Machine-learning estimates for real and hypothetical materials (not simulated directly):

When a neutral sulfur vacancy defect (Vac_S) in magnesium zinc sulfide (MgZnS2) in P3m1 (sulfur-rich environment) is calculated with ML-DFT (r2SCAN), the E_f is 4.1 eV.

We ran ML-DFT (PBEsol) on a neutral ruthenium vacancy defect (Vac_Ru) in intermetallic ScRuAuZn in Pmmm (ruthenium-rich environment) and found that its E_f is 0.9 eV.